ML estimates for materials that may not exist (not first-principles results)

When PtLa$_{2}$SrO$_{5}$ (space group P4/mbm, no. 127) (at T = 300 K) is calculated with ML-r²SCAN, the lattice thermal conductivity (c) is 2.5 W/(m K).